Ca4SnO6 [R-3c] by ML-DD-r²SCANH with spin-orbit coupling => predicted E_gap 6.4 eV
Cr2Tl3KSb2S8 [P222] by ML-HSE06 => predicted E_gap 1.5 eV
Nb3Rb2ClO12 [P4_332] by ML-HSE06 => predicted E_gap 4.0 eV
TcTl2O3F3 [Amm2] by ML-GW (G₀W₀@r²SCAN) => predicted E_gap 4.1 eV
CuCaF4 [I4/mcm] by ML-HSE06 => predicted E_gap 5.5 eV
Au2Tl4UPuS8 [P3m1] by ML-HSE06 => predicted E_gap 1.2 eV
Ba8Ir8O23 [I4mm] by ML-HSE06 => predicted E_gap 0.0 eV
TaN2 (tantalum dinitride) [P2/m] by ML-HSE06 => predicted E_gap 1.0 eV